Predictions of a model fitted to DFT (not first-principles results).

Compound; Symmetry; Case; Theory; Remark; Result
Rb3AuO (rubidium auride oxide); Pm-3m, cubic; -; ML-HSE06; -; high-frequency dielectric constant 3.76
amorphous Sn0.6Ta0.4O2.2/4H-SiC stack; -; -; ML-r2SCAN with hybrid band edges; "a learned potential made the glass; this method failed a lab check"; conduction band offset (insulator relative to the semiconductor) -0.76 eV
LiMg2Cl5; C2/c; -; ML-r²SCAN; -; static dielectric constant ε0 7.8
NaSc2PSe2; I-4m2; Co on P's site; ML-r2SCAN+rVV10 with HSE06 band edges; further charges may be stable; trap level Et − Ev (0/-) 0.58 eV
ErTaO4 (erbium tantalate); I41/a, tetragonal; (001) face, from the bulk band edges; ML-HSE06; 4f levels left out; E_vac − E_VBM 8.76 eV
La5MnPb3; Pbcm; (010) surface; ML-r²SCAN; -; vacuum work function 3.67 eV
NaAlO2 (sodium aluminate); P63/mmc, hexagonal; neutral vacancy on the aluminum sublattice (V_Al), in the aluminum-rich limit; ML-r²SCAN; -; E_form 13.03 eV
V2(AuF4)F6; P1, triclinic; -; ML-r2SCAN+U+rVV10; -; predicted electronic band gap 0.82 eV
Y5Mg4Sc; P4/mmm, tetragonal; -; ML-r²SCAN; -; B0 43.8 GPa
Mo2Os3Si; P63/mmc, hexagonal; -; ML-PBEsol; -; B0 327 GPa
ScPt(110)/TeO2(100) interface; -; -; ML-r2SCAN+rVV10 with HSE06 band edges; this method failed a lab check; φBn 1.39 eV
Cr5TaC3; I4/mmm, tetragonal; (001) face; ML-r²SCAN; -; vacuum work function 4.13 eV
Na2TlTaO4; I-42m, tetragonal; -; ML-r²SCAN; -; r2SCAN-calculated ε_inf 3.40
Sn(NH3)BrCl; P1; at 300 K; ML-r²SCAN; -; isotopically pure lattice thermal conductivity 0.91 W/mK
amorphous Pb40Zr30La30 oxide; -; -; ML-r²SCAN; a learned potential made the glass; zero-frequency dielectric constant 22.7
TbHg(110)/SrV2O6(101); -; -; ML-r2SCAN+rVV10; this method failed a lab check; work of separation (WoS) 2.32 J/m²
TiO2-terminated SrTiO3(001)–Re(0001) interface; -; -; ML-r2SCAN+rVV10 with HSE06 band edges; -; φBn 0.29 eV
LiKAu2Ti2O6; Cmcm, orthorhombic; -; ML-r²SCAN; -; B0 113 GPa
RaIrF6; R-3, rhombohedral; -; ML-r²SCAN; -; E_f -2.70 eV atom⁻¹
Pm-3m ScPd3(100) on C2/m CuNbO3(021); -; -; ML-r2SCAN+rVV10 with HSE06 band edges; this method failed a lab check; φBn 0.40 eV
RuTe2(110)/K2MgH4(001); -; -; ML-r2SCAN+rVV10; this method failed a lab check; work of separation (WoS) 0.32 J/m²
PtP2 (platinum diphosphide); Pnnm, orthorhombic; P–Pt antisite pair, charge: 0; ML-r²SCAN; -; defect formation energy E_form of a closely spaced antisite pair 4.12 eV
CuTe(001)/MgH2(100), fit 3; -; -; ML-r2SCAN+rVV10; this method failed a lab check; work of separation (WoS) 0.18 J/m²
Rb4(O2)Br2; I4/mmm, tetragonal; -; ML-r2SCAN+rVV10; -; B0 19.0 GPa